ML-r2SCAN+rVV10 predicts that amorphous Si93Zr7 oxynitride with 16% N (remark: a learned potential made the glass) has a density of 2.55 g/cm^3.